Surrogate-model predictions

ML-predicted DFT-HSE06 predicts that interstitial F next to interstitial N in wurtzite ZnO (P63mc) has a binding energy E$_{b}$ (Fermi level at the valence band maximum, energy released on pairing) of 1.25 eV. ML-estimated DFT-HSE06 predicts that B on Hf's site next to Te on O's site in monoclinic HfO2 (P21/c) (remark: shallow levels aren't counted) has a trap depth E$_{c}$ − E$_{t}$ (3+/+) of 3.76 eV. ML-estimated DFT-HSE06 predicts that S$_{N}$–F$_{N}$ in sinoite (Si$_{2}$N$_{2}$O) (remark: shallow levels aren't counted) has a trap level E$_{t}$ − E$_{v}$ (−/3−) of 6.21 eV. estimated DFT-HSE06 predicts that C on Mg's site next to F on O's site in MgO (Fm-3m) has a binding energy E$_{b}$ (Fermi level at the valence band maximum, energy released on pairing) of 0.07 eV. ML-predicted DFT-HSE06 gives Ta$_{Ga}$–P$_{Ga}$ in ZB GaAs (remark: shallow levels aren't counted) a donor ionization energy (+/0) of 0.39 eV. surrogate DFT-HSE06 predicts that S$_{N}$–La$_{Si}$ in beta-Si$_{3}$N$_{4}$ (P6$_{3}$/m) (remark: shallow levels aren't counted) has a donor ionization energy (+/0) of 4.91 eV. estimated DFT-HSE06 predicts that Mo on Ga's site next to interstitial H in beta-Ga2O3 (C2/m) has a binding energy E$_{b}$ (neutral pair from neutral constituents, energy released on pairing) of 0.1 eV. ML-DFT-HSE06 gives F$_{i}$–W$_{Ga}$ in wurtzite GaN a binding energy E$_{b}$ (W$_{Ga}^{+}$ + F$_{i}^{-}$ ⇌ (W$_{Ga}$-F$_{i}$)$^{0}$, energy released on pairing) of 0.91 eV. ML-predicted DFT-HSE06 gives iron interstitial migration in diamond-cubic Si (Fd-3m) (3+ charge state) a migration barrier of 1.01 eV. ML-estimated DFT-r2SCAN gives the chlorine–vacancy pair moving on the carbon sublattice in 4H-SiC (P6$_{3}$mc) (3+ charge state) a migration barrier of 4.63 eV. ML-estimated DFT-HSE06 gives Cd on Si's site next to Sn on Si's site in alpha-quartz SiO2 (P3221) a binding energy E$_{b}$ (Cd$_{Si}^{0}$ + Sn$_{Si}^{0}$ ⇌ (Cd$_{Si}$-Sn$_{Si}$)$^{0}$, energy released on pairing) of 0.52 eV. ML-predicted DFT-r2SCAN predicts that lanthanum interstitial migration in orthorhombic YF$_{3}$ (Pnma) (3+ charge state) has a migration barrier of 1.92 eV. estimated DFT-r2SCAN gives the phosphorus–vacancy pair moving on the oxygen sublattice in hexagonal La$_{2}$O$_{3}$ (P-3m1) (1- charge state) a migration barrier of 1.97 eV. estimated DFT-HSE06 predicts that Hf$_{Y}$–Cd$_{Y}$ in cubic Y$_{2}$O$_{3}$ (Ia-3) has a binding energy E$_{b}$ (Cd$_{Y}^{-}$ + Hf$_{Y}^{+}$ ⇌ (Cd$_{Y}$-Hf$_{Y}$)$^{0}$, energy released on pairing) of 0.45 eV. ML-predicted DFT-r2SCAN gives arsenic interstitial migration in monoclinic ZrO$_{2}$ (P2$_{1}$/c) (3+ charge state) a migration barrier of 3.04 eV. ML-DFT-HSE06 gives Ga$_{Al}$–B$_{Al}$ in α-Al$_{2}$O$_{3}$ a binding energy E$_{b}$ (B$_{Al}^{0}$ + Ga$_{Al}^{0}$ ⇌ (B$_{Al}$-Ga$_{Al}$)$^{0}$, energy released on pairing) of 0.12 eV. ML-predicted DFT-r2SCAN gives the fluorine–vacancy pair moving on the oxygen sublattice in anatase TiO$_{2}$ (I4$_{1}$/amd) (3+ charge state) a migration barrier of 1.35 eV. ML-estimated DFT-HSE06 predicts that Mo on In's site next to Si on In's site in bixbyite In2O3 (Ia-3) (remark: shallow levels aren't counted) has a trap level E$_{t}$ − E$_{v}$ (4+/3+) of 1.52 eV. ML-predicted DFT-HSE06 predicts that S$_{P}$–Re$_{In}$ in zinc-blende InP (remark: shallow levels aren't counted) has a trap level E$_{t}$ − E$_{v}$ (2+/+) of 0.5 eV. ML-estimated DFT-HSE06 predicts that tin interstitial migration in zinc-blende ZnS (F-43m) (neutral charge state) has a migration barrier of 0.76 eV. ML-predicted DFT-HSE06 gives hafnium interstitial migration in bulk 2H-WS$_{2}$ (P6$_{3}$/mmc) (2+ charge state) a migration barrier of 1.63 eV. ML-estimated DFT-HSE06 gives Cr$_{i}$–Ta$_{Al}$ in wurtzite AlN (P6$_{3}$mc) a binding energy E$_{b}$ (neutral pair from neutral constituents, energy released on pairing) of 1.45 eV. estimated DFT-r2SCAN predicts that nitrogen interstitial migration in zinc-blende CdTe (F-43m) (1+ charge state) has a migration barrier of 0.85 eV. estimated DFT-r2SCAN predicts that manganese interstitial migration in rhombohedral LiTaO$_{3}$ (R3c) (2+ charge state) has a migration barrier of 1.52 eV.